{"compound": "Ca2MgO3", "space_group": "P-3m1, no. 164", "system": "substitutional Co on the Mg site", "method": "ML-HSE", "remark": "further charges may be stable", "charge-state transition level (0/-) referenced to the VBM [eV]": 4.09}
{"compound": "In0.125Al0.8125Ga0.0625N/In0.125Al0.625Ga0.25N, (0001) orientation, at the in-plane lattice constant of AlN", "method": "ML-HSE06 + SOC", "remark": "this method failed a lab check", "conduction band offset of In0.125Al0.625Ga0.25N with respect to In0.125Al0.8125Ga0.0625N [eV]": -0.25}
{"compound": "Cs2LiCa3Tb6", "space_group": "P4/nmm", "method": "ML-r²SCAN", "room-temperature resistivity [uOhm cm]": 102}
{"compound": "amorphous Ta52Lu48 oxide", "method": "ML-r²SCAN+rVV10", "remark": "a learned potential made the glass", "mass density ρm [g/cm3]": 8.63}